Approximate values: calculated results with some random noise added.

The short answer is that the approximate DFT-r2SCAN migration barrier (in all three dimensions) for Mg migration by the interstitial mechanism in Y2O3 (Ia-3, bixbyite, charge +2) is 1.24 eV.
Using approximate DFT-HSE06, we find that the migration barrier (in all three dimensions) for diffusion of interstitial Ru in zinc blende gallium(III) arsenide (neutral charge state, unpaired electrons: 2) (remark: The search reached its limit of time before it had tried every likely hop, so a lower path is likelier than usual) is about 1.2 eV.
As for N migration by the interstitial mechanism in ZrSiO4 (I41/amd, zircon-type, charge -3), the migration barrier (in all three dimensions) with approximate DFT-r2SCAN comes out at about 1.05 eV.
The predicted migration barrier (along [0 1 0]) for Va_O-mediated N_O diffusion in β-gallium(III) oxide (1+ charge state), using approximate DFT-HSE06, is 2.3 eV.
For diffusion of interstitial La in β-silicon nitride (3+ charge state), approximate DFT-r2SCAN gives the migration barrier (along [0 0 1]) as 0.10 eV.
We consider diffusion of interstitial Ti in rhombohedral LAO (4+ charge state) (remark: In r2SCAN a form with the displaced host atom further from the guest, or the host further rearranged, lies up to 0.3 eV below the lowest compact form), for which the approximate DFT-HSE06 migration barrier (in all three dimensions) is about 2.7 eV.
For a system consisting of Va_Cd-mediated Si_Cd diffusion in zinc blende cadmium telluride (neutral charge state), the approximate DFT-r2SCAN migration barrier (in all three dimensions) is 1.48 eV.
The entry for Cl migration by the interstitial mechanism in SiC (F-43m, 3C, charge +1) records the approximate DFT-HSE06 migration barrier (in all three dimensions) as 1.09 eV.
At the approximate DFT-r2SCAN level, the migration barrier (along [0 0 1]) for Co migration by the interstitial mechanism in HfSiO4 (I41/amd, zircon-type, charge 0, unpaired electrons: 1) is 0.7 eV.
